Machine-learning estimates, not calculations

[ML-estimated HSE06 hybrid DFT] SiC in F-43m, #216, migration of the Re interstitial, 3C, 1+ charge state: migration barrier = 2.31 eV
[ML-predicted HSE06 hybrid DFT] baddeleyite (ZrO₂), F–W complex (F_{O}–W_{Zr}) (remark: shallow levels aren't counted): (2+/3+) thermodynamic transition level above the valence band edge = 2.74 eV